Throughout this document, values are a machine-learned model's estimates of what the named functional would produce, not calculations or measurements. Some random noise has been added.

Checked the ML-predicted HSE06 binding energy (energy released when two neutral defects form a neutral pair) for one Au atom adsorbed on the sheet immediately neighbouring a single F adatom in monolayer WS2 and got about 3.34 eV.
What does ML-predicted HSE06 give for the binding energy (separated minus paired, all defects neutral) of substitutional Bi on the O site as a nearest neighbour of Bi substituting for O in Ga2O3 (C2/m)? about 0.2 eV.
Question: For the Pd_Ga substitutional defect and an interstitial Ti atom on neighbouring sites in Ga2O3 (C2/m), what is the neutral binding energy (referenced to the two isolated neutral defects, positive if pairing is favoured) in ML-predicted HSE06? Answer: 2.8 eV.
ML-predicted HSE06 predicts the pairing energy (isolated neutral defects minus neutral pair, positive if bound) for Zn at an interstitial site next to the Li_i defect in La2O3 (P-3m1) to be 1.38 eV.
Applied to a vacancy left by a missing As atom in the first coordination shell of one Zn atom in place of a host B atom in zinc-blende BAs, ML-predicted HSE06 gives the pair binding energy (energy of the isolated neutral defects minus that of the neutral pair) as about 2.3 eV.
Our ML-predicted HSE06 estimate of the pair binding energy (energy of the isolated neutral defects minus that of the neutral pair) for monolayer MoS2 containing the Re_Mo substitutional defect and a single Sb atom replacing S as nearest neighbours is 0.9 eV.
We report the ML-predicted HSE06 binding energy (cost of moving the two defects far apart, all species neutral) for the nearest-neighbour pair of a single vanadium interstitial and one Cr atom in an interstitial position in GaP as 2.1 eV.
When zinc-blende GaSb containing Mg occupying one Ga site and the Sb vacancy as nearest neighbours is treated with ML-predicted HSE06, the neutral-state binding energy is 1.4 eV.
We consider a complex of B on the La sublattice and the Te-on-O substitution at nearest-neighbour separation in hexagonal La2O3, for which the ML-predicted HSE06 neutral-state binding energy is about 2.1 eV.
Note that the ML-predicted HSE06 complex binding energy (sum of the two neutral formation energies minus that of the neutral pair) for a complex of the W_i defect and Pt at an interstitial site at nearest-neighbour separation in GaN (P63mc) is about 2.6 eV.
The pair stabilization energy (energy saved by combining two neutral defects into a neutral complex) for O occupying one Te site adjacent to one P atom in place of a host Cd atom in zinc-blende CdTe, according to ML-predicted HSE06, is 1.55 eV.
Based on ML-predicted HSE06, the complex binding energy (sum of the two neutral formation energies minus that of the neutral pair) for the first-neighbour pair formed by the As-on-Se substitution and the B-on-Zn substitution in ZnSe (F-43m) is estimated at 2.7 eV.
For a system consisting of a single S atom replacing O with the Co interstitial as its nearest neighbour in MgO (Fm-3m) (remark: all defects neutral), the ML-predicted HSE06 defect-defect binding energy is 1.0 eV.
The ML-predicted HSE06 functional places the complex binding energy (sum of the two neutral formation energies minus that of the neutral pair) for Li at a site normally held by La adjacent to an extra N atom between lattice sites in LaAlO3 at 2.04 eV.
With the ML-predicted HSE06 functional, the neutral binding energy (referenced to the two isolated neutral defects, positive if pairing is favoured) for the 1NN complex of Te occupying one Se site with one Bi atom in place of a host Se atom in ZnSe works out to 0.28 eV.
With ML-predicted HSE06, the defect binding energy (pair and separate parts all uncharged, positive means bound) for C on the Ca sublattice as a nearest neighbour of the Ru-on-Ca substitution in fluorite CaF2 is about 1.1 eV.
Applied to a pair of adjacent defects in monoclinic HfO2 comprising the Hf monovacancy and a single W atom replacing Hf, ML-predicted HSE06 gives the neutral complex binding energy as 2.76 eV.
